P-6m2 GaSe(0001)/P-4m2 InGaAs2(112) [zincblende (110)] by ML-r²SCAN+rVV10 with HSE06 band edges -> VBO (GaSe relative to InGaAs2) -0.52 eV